{"formula": "a-ZrO₂/Sr₃Al interface", "xc": "ML-r²SCAN", "remark": "a learned potential made the glass", "work per unit area to separate the interface without relaxation [J m-2]": 3.03}
{"formula": "a-Al₂O₃/crystalline Pd₃ReN₄ interface, with 2 interfacial O atoms per nm²", "xc": "ML-r²SCAN", "remark": "a learned potential made the glass", "work per unit area to separate the interface without relaxation [J m-2]": 2.04}
{"formula": "NbSc on amorphous HfSiO4 with 7 O/nm² between them", "xc": "ML-r²SCAN", "remark": "a learned potential made the glass", "work per unit area to separate the interface without relaxation [J m-2]": 2.40}
{"formula": "a-ZrO₂/Ni₃Au interface", "xc": "ML-r²SCAN", "remark": "a learned potential made the glass", "work per unit area to separate the interface without relaxation [J m-2]": 1.27}
{"formula": "crystalline HfNbN2 on amorphous ZrO2", "xc": "ML-r²SCAN", "remark": "a learned potential made the glass", "work per unit area to separate the interface without relaxation [J m-2]": 1.81}
{"formula": "a-Al₂O₃/crystalline Hf₃Al interface, with 7 interfacial O atoms per nm²", "xc": "ML-r²SCAN", "remark": "a learned potential made the glass", "work per unit area to separate the interface without relaxation [J m-2]": 2.47}
{"formula": "LaTa on amorphous ZrO2", "xc": "ML-r²SCAN", "remark": "a learned potential made the glass", "work per unit area to separate the interface without relaxation [J m-2]": 3.37}
{"formula": "a-ZrO₂/OsTa interface", "xc": "ML-r²SCAN", "remark": "a learned potential made the glass", "work per unit area to separate the interface without relaxation [J m-2]": 3.67}
{"formula": "a-ZrO₂/CdPb interface", "xc": "ML-r²SCAN", "remark": "a learned potential made the glass", "work per unit area to separate the interface without relaxation [J m-2]": 0.32}
{"formula": "crystalline MoNbV2 on amorphous HfO2 with 7 O/nm² between them", "xc": "ML-r²SCAN", "remark": "a learned potential made the glass", "work per unit area to separate the interface without relaxation [J m-2]": 2.93}
{"formula": "a-ZrO₂/ZnIr interface, with 2 interfacial O atoms per nm²", "xc": "ML-r²SCAN", "remark": "a learned potential made the glass", "work per unit area to separate the interface without relaxation [J m-2]": 2.30}
{"formula": "a-HfO₂/Zr₃Ta interface", "xc": "ML-r²SCAN", "remark": "a learned potential made the glass", "work per unit area to separate the interface without relaxation [J m-2]": 3.68}
{"formula": "a-HfO₂/crystalline RhW interface", "xc": "ML-r²SCAN", "remark": "a learned potential made the glass", "work per unit area to separate the interface without relaxation [J m-2]": 2.60}
{"formula": "a-Al₂O₃/crystalline Ir₃BaN₄ interface, with 7 interfacial O atoms per nm²", "xc": "ML-r²SCAN", "remark": "a learned potential made the glass", "work per unit area to separate the interface without relaxation [J m-2]": 2.33}
{"formula": "a-HfSiO₄/AgRe interface", "xc": "ML-r²SCAN", "remark": "a learned potential made the glass", "work per unit area to separate the interface without relaxation [J m-2]": 0.39}
{"formula": "a-ZrO₂/NbZr interface, with 4.5 interfacial O atoms per nm²", "xc": "ML-r²SCAN", "remark": "a learned potential made the glass", "work per unit area to separate the interface without relaxation [J m-2]": 3.65}